Values estimated by a neural network for possibly hypothetical materials (not calculations)

ML-r2SCAN gives Zr4PtC5 [I4/mmm] an interband contribution to ε2 at 3 eV of 11.9. ML-r2SCAN predicts that Ni5PdSb [P4/mmm] has an interband contribution to ε2 at 3 eV of 10.2.